Estimated by a model fitted to DFT

crystal & space group & system & functional & result \\
\hline
indium gallium zinc oxide (InGaZnO$_{4}$) & P2/m & $\mathrm{Ti_{In}}$-$\mathrm{Na_{In}}$ pair, an ordered alloy & surrogate HSE06 & binding energy (positive if they attract) (Na_In(0) + Ti_In(+1) → Na_In–Ti_In(+1)) 0.32 eV \\
β-Ga$_{2}$O$_{3}$ & - & $\mathrm{Zn_{Ga}}$-$\mathrm{La_{Ga}}$ pair & surrogate HSE06 & binding energy (positive if they attract) (La_Ga(0) + Zn_Ga(0) → La_Ga–Zn_Ga(0)) 0.33 eV \\
Si & - & $\mathrm{Na_{i}}$-$\mathrm{Zn_{Si}}$ pair & ML-predicted HSE06 & binding energy (positive if they attract) (Fermi level at the valence band's top) 0.43 eV \\
monoclinic HfO$_{2}$ & P2$_{1}$/c & $\mathrm{Mn_{i}}$-$\mathrm{In_{Hf}}$ pair & ML-HSE06 & binding energy (positive if they attract) (Fermi level at the conduction band's bottom) 0 eV \\